Machine-learning estimates, not calculations

Calculations on a Ga_i-C_i pair in GaN with ML-HSE yield an E_bind for C_i (q = 0) + Ga_i (q = +3) → (C_i-Ga_i) (q = +3) (positive means attraction) of 1.46 eV.
Calculations on a Na_i-Va_O pair in monoclinic ZrO2 (space group P2_1/c) with estimated HSE yield an E_bind for neutral pair from neutral constituents (positive means attraction) of 1.12 eV.
With surrogate HSE, we obtain for a Cl_i-Si_O pair in cuprite Cu2O (remark: shallow levels aren't counted) an E(0/1+) - E_VBM of 1 eV.
Calculations on C on In's site next to N on O's site in bixbyite In2O3 (space group Ia-3) with surrogate HSE yield an E_bind for C_In (q = +1) + N_O (q = +4) → (C_In-N_O) (q = +5) (positive means attraction) of 1.36 eV.